Surrogate-model predictions

cubic BaZrO₃(110) covered by rock-salt NiO(100) by ML-r²SCAN+rVV10 => work per unit area to separate the interface into two free surfaces 1 J m⁻²
Pm-3m FeCo(110) on I41/amd Mo2N(001) by ML-r²SCAN+rVV10 => work per unit area to separate the interface into two free surfaces 3.6 J m⁻²
monoclinic SrAl₄O₇(001) covered by cubic BP(110) by ML-r²SCAN+rVV10 => work per unit area to separate the interface into two free surfaces 1.4 J m⁻²
cubic BaMoO₃(110) covered by cubic ZrRu(100) by ML-r²SCAN+rVV10 => work per unit area to separate the interface into two free surfaces 2.8 J m⁻²
tetragonal Cr₅B₃(101) covered by hexagonal Sr(10-10) by ML-r²SCAN+rVV10 => work per unit area to separate the interface into two free surfaces 2.4 J m⁻²
I-42d CuAlS2(110) on R-3m KHoS2(10-11) by ML-r²SCAN+rVV10 => work per unit area to separate the interface into two free surfaces 0.5 J m⁻²
bcc Nb(110) covered by rhombohedral Pd₂₀Te₇(01-12) by ML-r²SCAN+rVV10 => work per unit area to separate the interface into two free surfaces 3.7 J m⁻²
R-3m AgScO2(0001) on R-3m B6As(01-12) by ML-r²SCAN+rVV10 => work per unit area to separate the interface into two free surfaces 1.9 J m⁻²
rhombohedral Ga₂O₃(0001) covered by cubic Ar(100) by ML-r²SCAN+rVV10 => work per unit area to separate the interface into two free surfaces 0.2 J m⁻²
fluorite CaF₂(111) covered by rhombohedral RbPrSe₂(10-11) by ML-r²SCAN+rVV10 => work per unit area to separate the interface into two free surfaces 0.3 J m⁻²
Rh(001) on Bi₂O₃(010) by ML-r²SCAN+rVV10 (remark: this method failed a lab check: a work of adhesion's change between two substrates) => reversible work per unit area to separate the interface into two free surfaces 1.2 J m⁻²
orthorhombic HfSi₂(001) covered by bcc Mo(110) by ML-r²SCAN+rVV10 => work per unit area to separate the interface into two free surfaces 4.1 J m⁻²
rhombohedral Ba₃As₂O₈(0001) covered by tetragonal CuAl₂(211) by ML-r²SCAN+rVV10 (remark: this method failed a lab check: work of separation) => work per unit area to separate the interface into two free surfaces 0.5 J m⁻²
pyrochlore La₂Zr₂O₇(110) covered by tetragonal W₂B(101) by ML-r²SCAN+rVV10 (remark: this method failed a lab check: work of separation) => work per unit area to separate the interface into two free surfaces 1.5 J m⁻²
hexagonal Ru(0001) covered by hexagonal TiB₂(10-11) by ML-r²SCAN+rVV10 => work per unit area to separate the interface into two free surfaces 4.6 J m⁻²
F-43m ZnSe(100) on Fm-3m K2Te(110) by ML-r²SCAN+rVV10 => work per unit area to separate the interface into two free surfaces 0.7 J m⁻²
orthorhombic ScAlN₂(010) [wurtzite (10-10)] covered by hexagonal NbN(10-10) by ML-r²SCAN+rVV10 (remark: this method failed a lab check: work of separation) => work per unit area to separate the interface into two free surfaces 2.2 J m⁻²
P4/nmm PaAs2(001) on P63/mmc YSF(10-10) by ML-r²SCAN+rVV10 (remark: this method failed a lab check: work of separation) => work per unit area to separate the interface into two free surfaces 0.6 J m⁻²
hexagonal La(0001) covered by rhombohedral PdCoO₂(0001) by ML-r²SCAN+rVV10 => work per unit area to separate the interface into two free surfaces 5.4 J m⁻²
Zn(0001) on MgF₂(101) by ML-r²SCAN+rVV10 (remark: this method failed a lab check: a work of adhesion's change between two substrates) => reversible work per unit area to separate the interface into two free surfaces 0.3 J m⁻²
rutile CoF₂(100) covered by cubic LaCd(110) by ML-r²SCAN+rVV10 (remark: this method failed a lab check: work of separation) => work per unit area to separate the interface into two free surfaces 2.3 J m⁻²
tetragonal Dy₂O₂Te(102) covered by tetragonal PdHg(101) by ML-r²SCAN+rVV10 (remark: this method failed a lab check: work of separation) => work per unit area to separate the interface into two free surfaces 0.7 J m⁻²
cubic TbHg(111) covered by body-centered tetragonal In(101) by ML-r²SCAN+rVV10 => work per unit area to separate the interface into two free surfaces 2 J m⁻²
brownmillerite-type Ca₂Al₂O₅(010) covered by antiperovskite Sr₃BiN(110) by ML-r²SCAN+rVV10 => work per unit area to separate the interface into two free surfaces 1.2 J m⁻²